Estimated by a model fitted to DFT

Q: What does surrogate r2SCAN+rVV10 give for Cmcm BaPdS2(110) with an I41/amd ThCl4(101) overlayer?
A: The work of separation is 0.3 J/m².

Task: estimate the surrogate r2SCAN+rVV10 result for Fm-3m K2Se(110) on Pnma NdGaO3(100).
Answer: work of separation 0.98 J/m²